Estimates for ideal, clean interfaces

Calculations on Pnma CaZrO3(100) on P-4m2 Ga2AsP(100) [zincblende (110)] with estimated r2SCAN+rVV10 yield an ideal work of separation of 1.4 J/m².
With estimated r2SCAN+rVV10, we obtain for Pt<sub>3</sub>Te<sub>4</sub>(0001)/TaO<sub>2</sub>(110) an ideal work of separation of 0.6 J/m².
Calculations on TiGe<sub>2</sub>(111)/Sr<sub>2</sub>Ge(100) with estimated r2SCAN+rVV10 (remark: this method failed a lab check: work of separation) yield an ideal work of separation of 1.3 J/m².
With estimated r2SCAN+rVV10, we obtain for Cmcm LaRh(010) on P6/mmm MgB2(10-11) an ideal work of separation of 1.9 J/m².